Estimated by a model fitted to DFT

With estimated r2SCAN+rVV10, we obtain for rhombohedral InBO3 (10-14) grown on SiO2 (100) (I-42d) an ideal work of separation (W_sep) of 2.1 J m⁻².
Calculations on hexagonal RhTe (10-10) grown on tetragonal CuInS2 (103) with estimated r2SCAN+rVV10 (remark: this method failed a lab check: work of separation) yield an ideal work of separation (W_sep) of 0.63 J m⁻².